Predictions of a model fitted to DFT for known or invented materials (not first-principles results)

Sc2Pt2Au (space group I4/mcm) was studied in ML-r²SCAN, where its perceptual lightness L* equals 73.9.